Estimated by a model fitted to DFT

Task: estimate the ML-r2SCAN+rVV10 result for Im-3m Li(110) on P4/nmm BaHI(001) (remark: this method failed a lab check: work of separation).
Answer: ideal work of separation (W_sep) 0.27 J/m2

Task: estimate the ML-r2SCAN+rVV10 result for the cubic TiIr3(100)/antiperovskite K3AuO(110) interface (remark: this method failed a lab check: work of separation).
Answer: ideal work of separation (W_sep) 0.76 J/m2